# Machine-learning estimates for possibly hypothetical materials

Calculations on an O interstitial (O_i) in monoclinic Al4SiO8 (C2/m) (Δμ at the growth limit of lowest defect ΔHf) with ML-r2SCAN with HSE06 band edges (remark: further charges may be stable) yield a charge-state 0 formation energy (EF at the VB maximum) of 3.5 eV.
With ML-r2SCAN with HSE06 band edges, we obtain for an Y interstitial (Y_i) in tetragonal SrY2H4O2 (I4/mmm) (Δμ at the growth limit of lowest defect ΔHf) (remark: further charges may be stable) a charge-state 0 formation energy (EF at the VB maximum) of 5.6 eV.
Calculations on Cs on Se's site in Cs8CaP4Se19 (P-1) (in the growth that favours it most) with ML-r2SCAN with HSE06 band edges (remark: further charges may be stable) yield a charge-state 0 formation energy (EF at the VB maximum) of 2.0 eV.
With ML-r2SCAN+rVV10 with HSE06 band edges, we obtain for a Zr-on-In substitution (ZrIn) in cubic In4As3P (P-43m) (Δμ at the growth limit of lowest defect ΔHf) (remark: further charges may be stable) a charge-state 0 formation energy (EF at the VB maximum) of 2.1 eV.
Calculations on F vacancy in NaSnClF2 (P21/m) (in the growth that favours it most) with ML-r2SCAN with HSE06 band edges (remark: further charges may be stable) yield a charge-state 0 formation energy (EF at the VB maximum) of 1.5 eV.
Calculations on a N-on-Se substitution (NSe) in monoclinic Ba2B4Se13 (P21/c) (Δμ at the growth limit of lowest defect ΔHf) with ML-r2SCAN with HSE06 band edges (remark: further charges may be stable) yield a charge-state 0 formation energy (EF at the VB maximum) of 3.1 eV.
Calculations on an Au-on-Cd substitution (AuCd) in orthorhombic HgCdS2 (Pna21) (Δμ at the growth limit of lowest defect ΔHf) with ML-r2SCAN+rVV10 with HSE06 band edges (remark: further charges may be stable) yield a charge-state 0 formation energy (EF at the VB maximum) of 1.0 eV.
With ML-r2SCAN+rVV10 with HSE06 band edges, we obtain for a Br-on-S substitution (BrS) in monoclinic PdGeS3 (C2/m) (Δμ at the growth limit of lowest defect ΔHf) (remark: further charges may be stable) a charge-state 0 formation energy (EF at the VB maximum) of 1.8 eV.
Calculations on Sb on Bi's site in SrBiO2Br (Cmcm) (in the growth that favours it most) with ML-r2SCAN with HSE06 band edges (remark: further charges may be stable) yield a charge-state 0 formation energy (EF at the VB maximum) of 0.1 eV.
With ML-r2SCAN with HSE06 band edges, we obtain for a F-on-O substitution (FO) in trigonal CaSnTeO6 (P312) (Δμ at the growth limit of lowest defect ΔHf) (remark: further charges may be stable) a charge-state 0 formation energy (EF at the VB maximum) of 1.9 eV.
Calculations on Li on Hg's site in HgZnSe2 (Pmc21) (in the growth that favours it most) with ML-r2SCAN with HSE06 band edges (remark: further charges may be stable) yield a charge-state 0 formation energy (EF at the VB maximum) of 0.6 eV.
With ML-r2SCAN with HSE06 band edges, we obtain for an I-on-O substitution (IO) in orthorhombic Sc2ZrO5 (Cmcm) (Δμ at the growth limit of lowest defect ΔHf) (remark: further charges may be stable) a charge-state 0 formation energy (EF at the VB maximum) of 3.1 eV.
Calculations on a Se-on-As substitution (SeAs) in cubic Al4SbAs3 (P-43m) (Δμ at the growth limit of lowest defect ΔHf) with ML-r2SCAN+rVV10 with HSE06 band edges (remark: further charges may be stable) yield a charge-state 0 formation energy (EF at the VB maximum) of 0.8 eV.
Calculations on a Ca vacancy defect (VCa) in cubic Ca3BiHf (Pm-3m) (Δμ at the growth limit of lowest defect ΔHf) with ML-r2SCAN with HSE06 band edges (remark: further charges may be stable) yield a charge-state 0 formation energy (EF at the VB maximum) of 1.4 eV.
With ML-r2SCAN+rVV10 with HSE06 band edges, we obtain for Co on Mg's site in MgAl2Se4 (R-3m) (in the growth that favours it most) (remark: further charges may be stable) a charge-state 0 formation energy (EF at the VB maximum) of 0.3 eV.
With ML-r2SCAN with HSE06 band edges, we obtain for a C-on-O substitution (CO) in monoclinic CuNb3O8 (P21/c) (Δμ at the growth limit of lowest defect ΔHf) (remark: further charges may be stable) a charge-state 0 formation energy (EF at the VB maximum) of 6.1 eV.